monoclinic Tl3LaS3 (P21/m) was studied in ML-DFT (r2SCAN), where its electronic permittivity by r2SCAN equals 6.88. Within ML-hybrid DFT (HSE06), a strontium substitutional on silver (Sr_Ag) in tetragonal CsAgO (I4/mmm) (remark: further charges may be stable) is found to have a transition level above valence band (+1/0) of 2.39 eV.